| formula | functional | V_CPD [eV] |
|---|---|---|
| P21/c MoO2(100) on Fm-3m Co2FeAl(100) | ML-r²SCAN+rVV10 | 0.28 |
| film of HfN(100) (Fm-3m) on InTe(100) (Fm-3m) | ML-r²SCAN+rVV10 | -2.33 |
| film of LaMg(110) (Pm-3m) on TmAu(110) (Pm-3m), lattice match 4 | ML-r²SCAN+rVV10 | -0.29 |
| film of Ni2B(101) (I4/mcm) on NdCd(110) (Pm-3m) | ML-r²SCAN+rVV10 | 1.49 |
| film of VIr3(100) (Pm-3m) on HfN(100) (Fm-3m) | ML-r²SCAN+rVV10 | 3.07 |
| I4/mcm TiSb2(110) on P6/mmm HfB2(10-11) | ML-r²SCAN+rVV10 | 0.41 |
| film of CoSi2(111) (Fm-3m) on NbIr3(111) (Pm-3m) | ML-r²SCAN+rVV10 | -0.13 |
| R-3m Bi3Se4(0001) on Fm-3m Pt(111) | ML-r²SCAN+rVV10 | -1.15 |
| film of Ti5Te4(110) (I4/m) on Sb(01-15) (R-3m), lattice match 4 | ML-r²SCAN+rVV10 | -0.42 |
| film of NbAs(001) (I41md) on Be(0001) (P63/mmc), lattice match 3 | ML-r²SCAN+rVV10 | -1.27 |
| film of YPd3(100) (Pm-3m) on Pd(111) (Fm-3m) | ML-r²SCAN+rVV10 | -0.66 |
| film of YPd3(100) (Pm-3m) on NbC(100) (Fm-3m) | ML-r²SCAN+rVV10 | 1.12 |
| P63/mmc Ho(0001) on Im-3m W(100), fit 4 | ML-r²SCAN+rVV10 | -1.01 |
| film of HoRh(111) (Pm-3m) on YSi2(001) (I41/amd) | ML-r²SCAN+rVV10 | -0.55 |
| film of Cr5B3(001) (I4/mcm) on Mg(0001) (P63/mmc), lattice match 2 | ML-r²SCAN+rVV10 | 1.04 |
| P63/mmc V2AlC(10-10) on Pm-3m BaMoO3(111) | ML-r²SCAN+rVV10 | 0.21 |
| film of YMg(100) (Pm-3m) on TiB2(10-12) (P6/mmm) | ML-r²SCAN+rVV10 | -1.27 |
| film of YSi2(11-20) (P6/mmm) on ZrGe2(010) (Cmcm) | ML-r²SCAN+rVV10 | -0.02 |
| P21/m Ir4Si5(10-1) on C2/m Ni3Sn4(100) | ML-r²SCAN+rVV10 | 0.51 |
| I41/amd Sn(100) on Fm-3m Cu(100), fit 4 | ML-r²SCAN+rVV10 | -0.49 |
| film of In(001) (I4/mmm) on Ni3Si(100) (Pm-3m), lattice match 3 | ML-r²SCAN+rVV10 | -1.02 |
| film of LuIr2(100) (Fd-3m) on PtGe2(110) (Pnnm) | ML-r²SCAN+rVV10 | 0.03 |
| film of NbSb2(20-1) (C2/m) on MoTe2(001) (P21/m) | ML-r²SCAN+rVV10 | 0.12 |
| Pa-3 PdAs2(100) on P-6m2 WC(10-11) | ML-r²SCAN+rVV10 | 0.81 |
| film of FeCo(110) (Pm-3m) on Fe3Si(100) (Fm-3m) | ML-r²SCAN+rVV10 | 0.76 |
| film of Sn(100) (I41/amd) on Cr2AlC(10-10) (P63/mmc), lattice match 3 | ML-r²SCAN+rVV10 | -0.35 |
| P63/mmc CrSb(10-10) on Fd-3m YIr2(111) | ML-r²SCAN+rVV10 | 1.38 |
| film of MoO2(100) (P21/c) on PtCoO2(11-20) (R-3m) | ML-r²SCAN+rVV10 | -0.50 |
| film of YSi2(001) (I41/amd) on HfN(100) (Fm-3m) | ML-r²SCAN+rVV10 | 2.37 |
| film of TaAs(101) (I41md) on Cs(110) (Im-3m) | ML-r²SCAN+rVV10 | 2.74 |
| film of Ru(0001) (P63/mmc) on HfW2(100) (Fd-3m) | ML-r²SCAN+rVV10 | 0.92 |
| P213 CoSi(110) on Pm-3m Pd3Sn(111) | ML-r²SCAN+rVV10 | 0.40 |